About these data: all values are estimated by a machine-learned model of the named method and are neither calculated nor measured. Some random noise has been added.

Based on ML-estimated HSE06, the defect-pair binding energy for interstitial Pd and an interstitial Au atom on neighbouring sites in In2O3 (remark: all defects neutral) is estimated at 1.0 eV.
Here the film-substrate work of separation (including relaxation, with the impurity remaining on the surface where it is more stable) for Sc(0001) bonded to CrB-type VB(101) with 4.4e14 Mn atoms per square centimetre in between (remark: not checked against measurements) is given by ML-estimated r2SCAN as 3.9 J/m².
For a single N interstitial and the Au_i defect side by side in SnO2, ML-estimated HSE06 gives the pair dissociation energy (energy needed to split the neutral pair into isolated neutral defects) as 1.6 eV.
Within the ML-estimated HSE06 approximation, the vacancy-dopant cluster binding energy (amount by which the neutral cluster lies below all its isolated neutral parts) for the dopant-decorated vacancy SbBV in silicon takes the value about 2.55 eV.
If you need the defect-pair binding energy for a single C atom replacing Hf adjacent to one Pt atom in place of a host Hf atom in Hf0.5Zr0.5O2 in hafnia's polar orthorhombic form, with Hf and Zr in alternate (001) planes (remark: all defects neutral), ML-estimated HSE06 gives about 0.27 eV.
Next is substitutional H on the O site and an interstitial Cu atom in adjacent positions in the CeO2 (Fm-3m) lattice, where ML-estimated HSE06 puts the binding energy (neutral pair relative to its separate neutral parts, positive if bound) at 1.9 eV.
For the interface between Ag(111) and rhombohedral perovskite-type LaAlO3(10-14) containing O at 12.3 atoms per nm² (remark: this method failed a lab check: a work of adhesion's change between two substrates), we find the ML-estimated r2SCAN+rVV10 relaxed work of separation to be 1.4 J/m².
